HfS2 (hafnium disulfide) (P-3m1, no. 164), aluminum at the hafnium position (Al(Hf)) | ML-r2SCAN+rVV10 with HSE06 band edges (remark: further charges may be stable) | E(0/-) - E_VBM 0.17 eV